ML estimates for possibly hypothetical materials (not first-principles results):

Ac3Zr2TaN6 (C2/m) by ML-r2SCAN meta-GGA → bulk modulus 181 GPa
KP4O6I (P6/mmm) by ML-r²SCAN+rVV10 → bulk modulus 40.7 GPa
Na6Li9U5Mn6S26 (Cmmm) by ML-r²SCAN+rVV10 → bulk modulus 50.1 GPa
NaAg7Ga8O16 (C2/m) by ML-r2SCAN meta-GGA → bulk modulus 151 GPa
Pt3Rh6Ge (R-3m) by ML-r²SCAN+rVV10 → bulk modulus 268 GPa
MgAu2ZrGa (P3m1) by ML-r2SCAN meta-GGA → bulk modulus 111 GPa
Li2Hf2MgHgBiP (C2) by ML-r2SCAN meta-GGA → bulk modulus 70 GPa
Zr3V2InB4 (P4/mmm) by ML-r2SCAN meta-GGA → bulk modulus 163 GPa
Cu5SbFe2 (Pmm2) by ML-r2SCAN meta-GGA → bulk modulus 137 GPa
K9Ga25P20 (P-43m) by ML-r²SCAN+rVV10 → bulk modulus 64 GPa
Hf2O3 (P-4m2) by ML-r2SCAN meta-GGA → bulk modulus 247 GPa
Sn4IrRh (Amm2) by ML-r²SCAN+rVV10 → bulk modulus 119 GPa